Machine-learning estimates, not calculations

* Ccce AuSn4(010) on P63/mmc Cd(10-11): surrogate r²SCAN+rVV10 work of separation 1 J/m²
* cubic RuAl(110)/rhombohedral Bi2GeTe4(0001) junction: surrogate r²SCAN+rVV10 (remark: this method failed a lab check: work of separation) work of separation 1.3 J/m²